Surrogate-model predictions for real and hypothetical materials (not simulated directly):

## Ir3InPd2 (space group P-3m1), (01-11) surface
ML-r²SCAN results
vacuum work function: 4.88 eV

## Fe3In2Ge3 (space group P-1), (010) surface
ML-r²SCAN results
vacuum work function: 4.38 eV

## Hf2Ni9Ga (space group P4/mmm), (100) surface
ML-r²SCAN results
vacuum work function: 4.41 eV

## Sb3Re (space group Immm), (001) surface
ML-GGA-PBEsol results
vacuum work function: 4.58 eV

## Ca3Zn2Ge2 (space group C2/m), (010) surface
ML-r²SCAN results
vacuum work function: 3.45 eV

## Sc2Pd3Cu (space group P-3m1), (10-12) surface
ML-GGA-PBEsol results
vacuum work function: 3.89 eV

## Ti3FeC (space group Cmcm), (131) surface
ML-r²SCAN results
vacuum work function: 3.96 eV

## GdNbB4 (space group Pbam), (010) surface
ML-r²SCAN results
vacuum work function: 3.96 eV